Approximate values from a learned model for possibly hypothetical materials (not simulated directly):

Al3LiPt6Ru3Y9 (space group P1, triclinic) by ML-r²SCAN+rVV10 → magnetization 0.020 T
P6/mmm ZrB2(10-11) on P4/nmm LaOF(001) by ML-r²SCAN+rVV10 → dipole-induced potential shift at the interface 0.16 eV
Au4GeSr5 (space group P4/mmm, tetragonal) by ML-r2SCAN meta-GGA → A^U 0.062
K4P4S12Si (001) surface (space group C2/c, monoclinic) by ML-r²SCAN+rVV10 → predicted electronic band gap of the surface 2.78 eV
I6KNp (space group R-3, rhombohedral) by ML-r²SCAN+rVV10 → max. atomic-sphere spin moment ms 2.97 μ_B
Au5LaY4 (space group P4/mmm, tetragonal) by ML-r2SCAN meta-GGA → ε2 at 0.75 eV excluding the intraband (Drude) term 49.0
As5Cu4Zr2 (space group P312, trigonal) by ML-r2SCAN meta-GGA → maximum on-site magnetic moment 0.145 μ_B
interface of AlAs0.4375P0.5625 with In0.875Ga0.125As0.25P0.75 (substrate: InP(110)) by ML-HSE06 + spin-orbit coupling → predicted Eg(AlAs0.4375P0.5625) 1.53 eV
AlGaZn4 (space group I4/mcm, tetragonal) by ML-r2SCAN meta-GGA → C_abs/V of a small sphere in water (700–1350 nm) 1.62 μm²/μm³
AgCl6K2P (space group R-3, rhombohedral) by ML-r²SCAN+rVV10 → mass density 2.82 g/cc
InKLa2S5 (space group Cmc2_1, orthorhombic) by ML-r²SCAN shifted to the HSE06 gap → photon energy at which the direct absorption coefficient reaches 1 μm⁻¹ 2.90 eV
As3Fe3Ni4PV (space group Pm, monoclinic) by ML-r2SCAN meta-GGA → ε2 at 2 eV excluding the intraband (Drude) term 22.1
Be2Cd2K2O11Si3 (space group Imma, orthorhombic), T/K = 300 by ML-r2SCAN meta-GGA → thermal diffusivity of the lattice 0.93 mm²/s
Cs4CuAgAs2 (space group C2/m), at 300 K by ML-r²SCAN+rVV10 → lattice thermal conductivity κl in the c direction 0.57 W/m-K
CoMnO6Tb2 (space group P-4, tetragonal) by ML-r²SCAN+U → n-type DOS effective mass 2.9 m_0
Te2TlTm (space group R-3m, rhombohedral), T/K = 300 by ML-r²SCAN+rVV10 → lattice thermal conductivity κl in the c direction 1.15 W/m-K
CaF8Y2 (space group P4/mmm, tetragonal) by ML-r²SCAN shifted to the HSE06 gap → predicted optical absorption onset relative to Eg 0.546 eV
Na3AlF6 (space group P21/c) by ML-r2SCAN meta-GGA → predicted slope of Eg versus the natural logarithm of volume -6.84 eV
AsS2Sc4 (space group P4/nmm, tetragonal) by ML-r²SCAN+rVV10 → mass density 3.90 g/cc
AgB4Cl3CoO6 (space group P2_1/c, monoclinic) by ML-r²SCAN+U → mdh* 9.4 m_0
O12TiV7 (space group P1, triclinic) by ML-r²SCAN+U shifted to the HSE06 gap → maximum theoretical PV efficiency for a 0.5-micrometer-thick absorber (direct absorption only) 30.2 %
interface of Hg0.6875Mg0.3125Te with Hg0.375Zn0.125Cd0.5Te (substrate: MgTe(001)) by ML-HSE06 + spin-orbit coupling → predicted Eg(Hg0.6875Mg0.3125Te) 0.506 eV
CeRuSb (space group Pnma, orthorhombic) by ML-r2SCAN meta-GGA → ε2 at 1.25 eV excluding the intraband (Drude) term 25.0
CaCu2Hf2O3 (space group Pc, monoclinic) by ML-r2SCAN meta-GGA → electronic DOS at the Fermi energy 0.168 per eV per atom
Fm-3m PbTe(111) on F-43m ZnTe(110) by ML-r²SCAN+rVV10 with HSE06 band edges → CBO (PbTe − ZnTe) -1.06 eV
Au4Ge2Ni (space group C2/m, monoclinic) by ML-r2SCAN meta-GGA → cell volume per atom 17.4 A^3/atom
Cl6Cs2GaRb (space group Fm-3m, cubic) by ML-r²SCAN+rVV10 shifted to the HSE06 gap → maximum theoretical PV efficiency for a 0.5-micrometer-thick absorber (direct absorption only) 0.0 %
AlGaSe4Zn (space group I-4, tetragonal) by ML-r²SCAN shifted to the HSE06 gap → linear absorption coefficient (direct transitions, 589 nm) 0.0 per μm
Cl10GaIn3Se (space group R-3m, rhombohedral) by ML-HSE06+D3 → predicted Eg^dir 3.55 eV
CdZn2Se3 (space group Cc) by ML-DD-r²SCANH with spin-orbit coupling → DD-r²SCANH Eg(min. direct) − Eg(fundamental) 0.000 eV
HgO10P2W2 (space group P1, triclinic) by ML-r²SCAN+U and HSE06 → maximum longitudinal piezoelectric voltage coefficient 78 mV m/N
SrMnS2 (space group P4mm) by ML-r2SCAN meta-GGA → Debye temperature from the mean phonon frequency 335 K